Estimated by a model fitted to DFT

Q: What does ML-estimated r2SCAN+rVV10 give for TaC(100) (Fm-3m)/SiC2N4(100) (Pn-3m) (remark: this method failed a lab check: work of separation)?
A: The work of separation is 1.21 J m⁻².

Task: estimate the ML-estimated r2SCAN+rVV10 result for NbSe3(001) (P21/m)/InSe(0001) (R3m) (remark: this method failed a lab check: work of separation).
Answer: work of separation 0.26 J m⁻²

Q: What does ML-estimated r2SCAN+rVV10 give for HfO2(011) (Pbca)/CuAlO2(11-20) (P63/mmc)?
A: The work of separation is 1.75 J m⁻².

Task: estimate the ML-estimated r2SCAN+rVV10 result for Fddd TiSi2(111) on Pnma Sb2Se3(100) (remark: this method failed a lab check: work of separation).
Answer: work of separation 0.59 J m⁻²

Q: What does ML-estimated r2SCAN+rVV10 give for Ca2Ta2O7(110) (Fd-3m)/Cu2O(110) (Pn-3m)?
A: The work of separation is 1.33 J m⁻².

Q: What does ML-estimated r2SCAN+rVV10 give for P63/mmc Nb2GaC(0001) on R-3m B13C2(0001)?
A: The work of separation is 5.03 J m⁻².

Q: What does ML-estimated r2SCAN+rVV10 give for Fm-3m Ba2MgWO6(110) on F-43m LiAlGe(110)?
A: The work of separation is 1.09 J m⁻².

Q: What does ML-estimated r2SCAN+rVV10 give for Lu2WO6(001) (P2/c)/ZnP2(001) (P43212)?
A: The work of separation is 1.16 J m⁻².

Task: estimate the ML-estimated r2SCAN+rVV10 result for LaPd3(110) (Pm-3m)/TiTc(100) (Pm-3m).
Answer: work of separation 3.8 J m⁻²

Task: estimate the ML-estimated r2SCAN+rVV10 result for YSi2(10-10) (P6/mmm)/YSF(10-10) (P63/mmc) (remark: this method failed a lab check: work of separation).
Answer: work of separation 0.38 J m⁻²

Q: What does ML-estimated r2SCAN+rVV10 give for the Ca(111)/ThO2(110) (fluorite type) interface (remark: this method failed a lab check: a work of adhesion's change between two substrates)?
A: The work of separation is 1.04 J m⁻².

Task: estimate the ML-estimated r2SCAN+rVV10 result for Hf3Al3C5(0001) (P63/mmc)/AuZn(111) (Pm-3m).
Answer: work of separation 2.61 J m⁻²

Q: What does ML-estimated r2SCAN+rVV10 give for Fm-3m Au(100) on Pm-3m RbMnF3(100) (remark: this method failed a lab check: work of separation)?
A: The work of separation is 0.68 J m⁻².

Q: What does ML-estimated r2SCAN+rVV10 give for RuGe(110) (P213)/CdF2(110) (Fm-3m)?
A: The work of separation is 0.81 J m⁻².

Q: What does ML-estimated r2SCAN+rVV10 give for the AgMg(110)/HfO2(101) (tetragonal zirconia structure) interface (remark: this method failed a lab check: a work of adhesion's change between two substrates)?
A: The work of separation is 0.97 J m⁻².

Task: estimate the ML-estimated r2SCAN+rVV10 result for Nb21S8(100) (I4/m)/SrSn(010) (Cmcm).
Answer: work of separation 1.29 J m⁻²